Surrogate-model predictions

{"formula": "MoO2 (100) [P42/mnm] with a TaNi3 (001) [Pmmn] overlayer", "xc": "estimated r2SCAN+rVV10", "work of interfacial separation [J/m²]": 1.96}
{"formula": "MgF2 (100) [P42/mnm] with a LiBr (110) [Fm-3m] overlayer", "xc": "estimated r2SCAN+rVV10", "work of interfacial separation [J/m²]": 0.45}
{"formula": "P-3m1 Co2AlSi2(11-20) on Pnma LaRhO3(001)", "xc": "estimated r2SCAN+rVV10", "remark": "this method failed a lab check: work of separation", "work of interfacial separation [J/m²]": 2.74}
{"formula": "KCl (100) [Fm-3m] with a GdVO4 (110) [I41/amd] overlayer", "xc": "estimated r2SCAN+rVV10", "work of interfacial separation [J/m²]": 0.35}
{"formula": "RuAl (100) [Pm-3m] with a Fe (111) [Im-3m] overlayer", "xc": "estimated r2SCAN+rVV10", "work of interfacial separation [J/m²]": 4.68}
{"formula": "NbO (100) [Pm-3m] with a MoP2 (010) [Cmc21] overlayer", "xc": "estimated r2SCAN+rVV10", "work of interfacial separation [J/m²]": 2.53}
{"formula": "Ge (100) [Fd-3m] with a PdF4 (100) [Fdd2] overlayer", "xc": "estimated r2SCAN+rVV10", "work of interfacial separation [J/m²]": 3.9}
{"formula": "Y3Ge5 (001) [Fdd2] with a ZrH2 (101) [I4/mmm] overlayer", "xc": "estimated r2SCAN+rVV10", "work of interfacial separation [J/m²]": 2.04}
{"formula": "Fd-3m Fe3O4(100) on Fm-3m Co2FeAl(110)", "xc": "estimated r2SCAN+rVV10", "work of interfacial separation [J/m²]": 2.4}
{"formula": "Ir(001) on CoO-ended PtCoO2(01−11) (delafossite structure)", "xc": "estimated r2SCAN+rVV10", "remark": "this method has passed no lab check, and failed one on pairs that react", "work of separation (WoS) [J/m²]": 3.07}
{"formula": "NiB (110) [Cmcm] with an AuSn (0001) [P63/mmc] overlayer", "xc": "estimated r2SCAN+rVV10", "work of interfacial separation [J/m²]": 2.23}
{"formula": "YbHg (110) [Pm-3m] with a CoGa (110) [Pm-3m] overlayer", "xc": "estimated r2SCAN+rVV10", "work of interfacial separation [J/m²]": 2.53}
{"formula": "Rb2PtS2 (011) [Immm] with a Mo (100) [Im-3m] overlayer", "xc": "estimated r2SCAN+rVV10", "remark": "this method failed a lab check: work of separation", "work of interfacial separation [J/m²]": 1.2}
{"formula": "SrBi2O4 (100) [C2/m] with a DyH2 (110) [Fm-3m] overlayer", "xc": "estimated r2SCAN+rVV10", "remark": "this method failed a lab check: work of separation", "work of interfacial separation [J/m²]": 0.72}
{"formula": "Pt (100) [Fm-3m] with a Ni3Sn4 (001) [C2/m] overlayer", "xc": "estimated r2SCAN+rVV10", "work of interfacial separation [J/m²]": 4.18}
{"formula": "SrSe (100) [Fm-3m] with an ErMg (111) [Pm-3m] overlayer", "xc": "estimated r2SCAN+rVV10", "remark": "this method failed a lab check: work of separation", "work of interfacial separation [J/m²]": 1}
{"formula": "YMg (111) [Pm-3m] with a MoTe2 (001) [P21/m] overlayer", "xc": "estimated r2SCAN+rVV10", "work of interfacial separation [J/m²]": 1.55}
{"formula": "MnAl (001) [P4/mmm] with a SrNbO3 (010) [Pnma] overlayer", "xc": "estimated r2SCAN+rVV10", "work of interfacial separation [J/m²]": 3.11}
{"formula": "LaCuOSe (100) [P4/nmm] with a VB2 (10-12) [P6/mmm] overlayer", "xc": "estimated r2SCAN+rVV10", "remark": "this method failed a lab check: work of separation", "work of interfacial separation [J/m²]": 1.74}
{"formula": "P63/mmc LiO(10-10) on Cmc21 BaZnF4(010)", "xc": "estimated r2SCAN+rVV10", "work of interfacial separation [J/m²]": 0.4}
{"formula": "film of Rh (111) on Ta3N5 (011)", "xc": "estimated r2SCAN+rVV10", "remark": "this method failed its lab check", "work of separation (WoS) [J/m²]": 2.1}
{"formula": "P63/mmc GaSe(0001) on Fm-3m NaF(100)", "xc": "estimated r2SCAN+rVV10", "work of interfacial separation [J/m²]": 0.24}
{"formula": "Mo2N (100) [I41/amd] with a Mg (10-11) [P63/mmc] overlayer", "xc": "estimated r2SCAN+rVV10", "work of interfacial separation [J/m²]": 2.56}
{"formula": "Ag2BaSnS4 (001) [I222] with a NdSb (100) [Fm-3m] overlayer", "xc": "estimated r2SCAN+rVV10", "remark": "this method failed a lab check: work of separation", "work of interfacial separation [J/m²]": 0.69}
{"formula": "Sc2Se3 (001) [Fddd] with a WB2 (0001) [P63/mmc] overlayer", "xc": "estimated r2SCAN+rVV10", "remark": "this method failed a lab check: work of separation", "work of interfacial separation [J/m²]": 1.77}
{"formula": "Cu3PSe4 (010) [Pmn21] with a Cs2S3 (110) [Cmc21] overlayer", "xc": "estimated r2SCAN+rVV10", "work of interfacial separation [J/m²]": 0.35}
{"formula": "Rb2PtCl6 (100) [Fm-3m] with an InNbO4 (010) [P2/c] overlayer", "xc": "estimated r2SCAN+rVV10", "work of interfacial separation [J/m²]": 0.33}
{"formula": "P41212 Ti5Si4(001) on Fm-3m Rb2S(111)", "xc": "estimated r2SCAN+rVV10", "remark": "this method failed a lab check: work of separation", "work of interfacial separation [J/m²]": 0.92}
{"formula": "TbZn (100) [Pm-3m] with a Fe (100) [Im-3m] overlayer", "xc": "estimated r2SCAN+rVV10", "work of interfacial separation [J/m²]": 3.24}
{"formula": "Sc2Si2O7 (010) [C2/m] with a Nb3B4 (001) [Immm] overlayer", "xc": "estimated r2SCAN+rVV10", "remark": "this method failed a lab check: work of separation", "work of interfacial separation [J/m²]": 1.82}
{"formula": "I4/m Nb5Se4(100) on Fm-3m RbI(100)", "xc": "estimated r2SCAN+rVV10", "remark": "this method failed a lab check: work of separation", "work of interfacial separation [J/m²]": 0.17}
{"formula": "KZnF3 (100) [Pm-3m] with a Co2FeSi (110) [Fm-3m] overlayer", "xc": "estimated r2SCAN+rVV10", "remark": "this method failed a lab check: work of separation", "work of interfacial separation [J/m²]": 1.19}